{"compound": "RaBa2O3", "space_group": "Fddd", "method": "ML-HSE06", "electronic dielectric constant": 3.72}